Machine-learning estimates for possibly hypothetical materials

Q: What does ML-r2SCAN+rVV10 with HSE06 band edges give for the Nb(110)/single-layer WSi2N4 junction (remark: this method failed a lab check)?
A: The electron barrier is 0.5 eV.

Q: What does ML-r2SCAN+rVV10 with HSE06 band edges give for monolayer ZrSe2 on Ta(111) (remark: this method failed a lab check)?
A: The electron barrier is 0.4 eV.

Q: What does ML-r2SCAN+rVV10 with HSE06 band edges give for the Pd(100)/single-layer WSSe (S side down) junction (remark: this method failed a lab check)?
A: The electron barrier is 0.9 eV.

Q: What does ML-r2SCAN+rVV10 with HSE06 band edges give for the Ag(100)/single-layer Bi2Te3 junction (remark: this method failed a lab check)?
A: The electron barrier is -0.8 eV.

Q: What does ML-r2SCAN+rVV10 with HSE06 band edges give for the NiTe2/single-layer MoS2 junction (remark: this method failed a lab check)?
A: The electron barrier is 0.5 eV.

Q: What does ML-r2SCAN+rVV10 with HSE06 band edges give for the Mo(111)/single-layer antimonene junction (remark: this method failed a lab check)?
A: The electron barrier is 1.0 eV.

Task: estimate the ML-r2SCAN+rVV10 with HSE06 band edges result for the Ru(0001)/single-layer BiOCl junction (remark: this method failed a lab check).
Answer: electron barrier -0.3 eV

Task: estimate the ML-r2SCAN+rVV10 with HSE06 band edges result for the PtTe/single-layer PdSe2 junction (remark: this method failed a lab check).
Answer: electron barrier 1.1 eV

Task: estimate the ML-r2SCAN+rVV10 with HSE06 band edges result for the Zn(0001)/single-layer ZrNCl junction (remark: this method failed a lab check).
Answer: electron barrier 0.2 eV

Q: What does ML-r2SCAN+rVV10 with HSE06 band edges give for monolayer h-BN on NiTe2 (remark: this method failed a lab check)?
A: The electron barrier is 3.4 eV.

Task: estimate the ML-r2SCAN+rVV10 with HSE06 band edges result for the Pd(111)/single-layer TiS3 junction (remark: this method failed a lab check).
Answer: electron barrier 0.3 eV

Q: What does ML-r2SCAN+rVV10 with HSE06 band edges give for monolayer GaS on Cu(111) (remark: this method failed a lab check)?
A: The electron barrier is 0.6 eV.

Task: estimate the ML-r2SCAN+rVV10 with HSE06 band edges result for the Cu(111)/single-layer MoS2 junction (remark: this method failed a lab check).
Answer: electron barrier 0.5 eV

Task: estimate the ML-r2SCAN+rVV10 with HSE06 band edges result for the ZrTe2/single-layer PtTe2 junction (remark: this method failed a lab check).
Answer: electron barrier 0.9 eV

Q: What does ML-r2SCAN+rVV10 with HSE06 band edges give for the Ir(110)/single-layer PdSe2 junction (remark: this method failed a lab check)?
A: The electron barrier is 1.0 eV.

Task: estimate the ML-r2SCAN+rVV10 with HSE06 band edges result for the Ag(111)/single-layer HfS2 junction (remark: this method failed a lab check).
Answer: electron barrier 0.2 eV

Task: estimate the ML-r2SCAN+rVV10 with HSE06 band edges result for the graphite/single-layer GeSe junction (remark: this method failed a lab check).
Answer: electron barrier 1.4 eV

Q: What does ML-r2SCAN+rVV10 with HSE06 band edges give for the Ag(100)/single-layer GaTe junction (remark: this method failed a lab check)?
A: The electron barrier is 0.5 eV.

Q: What does ML-r2SCAN+rVV10 with HSE06 band edges give for monolayer α-In2Se3 (tetrahedral In down) on As(01-12) (remark: this method failed a lab check)?
A: The electron barrier is 0.5 eV.

Task: estimate the ML-r2SCAN+rVV10 with HSE06 band edges result for the NbSe2/single-layer ZrNCl junction (remark: this method failed a lab check).
Answer: electron barrier 1.1 eV

Task: estimate the ML-r2SCAN+rVV10 with HSE06 band edges result for the Mg(0001)/single-layer MoS2 junction (remark: this method failed a lab check).
Answer: electron barrier 0.4 eV

Q: What does ML-r2SCAN+rVV10 with HSE06 band edges give for the Ir(111)/single-layer h-BN junction (remark: this method failed a lab check)?
A: The electron barrier is 3.8 eV.

Q: What does ML-r2SCAN+rVV10 with HSE06 band edges give for the VS2/single-layer ZrS3 junction (remark: this method failed a lab check)?
A: The electron barrier is 0.9 eV.

Task: estimate the ML-r2SCAN+rVV10 with HSE06 band edges result for monolayer ZrS3 on Al(111) (remark: this method failed a lab check).
Answer: electron barrier 0.1 eV

Q: What does ML-r2SCAN+rVV10 with HSE06 band edges give for the NiTe2/single-layer GaS junction (remark: this method failed a lab check)?
A: The electron barrier is 1.0 eV.

Task: estimate the ML-r2SCAN+rVV10 with HSE06 band edges result for the Bi(0001)/single-layer phosphorene junction (remark: this method failed a lab check).
Answer: electron barrier 0.5 eV

Q: What does ML-r2SCAN+rVV10 with HSE06 band edges give for monolayer SnO on CuZn(110) (remark: this method failed a lab check)?
A: The electron barrier is 1.4 eV.

Q: What does ML-r2SCAN+rVV10 with HSE06 band edges give for the Ru(10-10)/single-layer MoS2 junction (remark: this method failed a lab check)?
A: The electron barrier is 0.8 eV.

Task: estimate the ML-r2SCAN+rVV10 with HSE06 band edges result for the TiC(100)/single-layer SnSe junction (remark: this method failed a lab check).
Answer: electron barrier 1.1 eV

Task: estimate the ML-r2SCAN+rVV10 with HSE06 band edges result for monolayer PtTe2 on VS2 (remark: this method failed a lab check).
Answer: electron barrier 0.9 eV

Task: estimate the ML-r2SCAN+rVV10 with HSE06 band edges result for the NiAl(110)/single-layer PtSe2 junction (remark: this method failed a lab check).
Answer: electron barrier 1.0 eV

Q: What does ML-r2SCAN+rVV10 with HSE06 band edges give for the Ni(110)/single-layer MoS2 junction (remark: this method failed a lab check)?
A: The electron barrier is 0.8 eV.